Estimated by a model fitted to DFT

Compound, Functional, Remark, Work of separation [J/m²]
orthorhombic Cu3Al(100) covered by cubic Ni3Ge(111), ML-predicted r2SCAN+rVV10, -, 3.93
cubic Ir2P(110) covered by hexagonal NbAu2(11-20), ML-predicted r2SCAN+rVV10, -, 3.71
Pm-3m HfRu(110) on I41/a ZrGeO4(112), ML-predicted r2SCAN+rVV10, this method failed a lab check: work of separation, 3.43
Fm-3m VN(100) on I41/amd Sn(101), ML-predicted r2SCAN+rVV10, -, 0.91
orthorhombic CoB(001) covered by cubic MgAu(111), ML-predicted r2SCAN+rVV10, -, 2.67
tetragonal Hf5Te4(110) covered by hexagonal WC(10-10), ML-predicted r2SCAN+rVV10, -, 2.19
orthorhombic Ca2Si(100) covered by tetragonal LuPO4(110), ML-predicted r2SCAN+rVV10, -, 0.72
P4132 Ta3Al2C(100) on I4/mmm Ca4As2O(001), ML-predicted r2SCAN+rVV10, this method failed a lab check: work of separation, 1.58
tetragonal Cu2CdSnTe4(001) covered by orthorhombic PtGeSe(010), ML-predicted r2SCAN+rVV10, -, 0.76
tetragonal BaHI(001) covered by tetragonal Sn(110), ML-predicted r2SCAN+rVV10, this method failed a lab check: work of separation, 0.24
cubic YbPd(111) covered by cubic Ta(110), ML-predicted r2SCAN+rVV10, -, 3.58
P-31c Ti6O(10-10) on P4/mmm MnIr(101), ML-predicted r2SCAN+rVV10, -, 4.24